Machine-learning estimates, not calculations

Q: What does ML-predicted HSE06 give for the beryllium–zirconium complex (Be_Al–Zr_Al) in rhombohedral lanthanum aluminum oxide (No. 167) (remark: shallow levels aren't counted)?
A: The transition level ε(+2/+1) measured from the VBM is 0.42 eV.

Task: estimate the estimated HSE06 result for Mo on In's site next to Si on In's site in zinc-blende InP (F-43m).
Answer: pair binding energy for Mo_In^{-1} + Si_In^{+1} → (Mo_In-Si_In)^{0} (energy released on pairing) 0.3 eV

Q: What does ML-estimated HSE06 give for the hafnium–titanium complex (Hf_Zn–Ti_Zn) in ZnO (zinc(II) oxide)?
A: The pair binding energy for Hf_Zn^{+2} + Ti_Zn^{+2} → (Hf_Zn-Ti_Zn)^{+4} (energy released on pairing) is -1.65 eV.

Task: estimate the estimated HSE06 result for the nitrogen–oxygen complex (N_Si–O_i) in zinc blende Si0.5Ge0.5 (compositionally ordered alloy) (remark: shallow levels aren't counted).
Answer: transition level ε(+1/0) measured from the VBM 0.35 eV